Surrogate-model predictions

Crystal	System	Method	Complex binding energy for total charge +2 [eV]
polar orthorhombic HfO2	O at an interstitial site paired with As substituting for Hf at nearest-neighbour distance	ML-estimated HSE06	0.4